- In4SnAs2P4 (space group P1): ML-r2SCAN+rVV10 m_e* 0.10 m₀
- TiCF7 (space group P21): ML-r2SCAN+U m_e* 24 m₀
- lithium gallium telluride LiGa5Te8 (space group P-42m): ML-r2SCAN+rVV10 m_e* 0.28 m₀
- BaNiInO4 (space group Pnma): ML-r2SCAN+U+rVV10 m_e* 1.9 m₀
- rubidium lithium phosphide RbLi2P (space group P31c): ML-r2SCAN+rVV10 m_e* 0.28 m₀
- B5H30C2N3 (space group Fdd2): ML-r2SCAN+rVV10 m_e* 1.5 m₀
- K2ZnGeSe4 (space group I-42m): ML-r²SCAN m_e* 0.5 m₀
- lead hydroxychloride (space group Pnma): ML-r2SCAN, without spin-orbit coupling, over all directions m_e* 0.8 m₀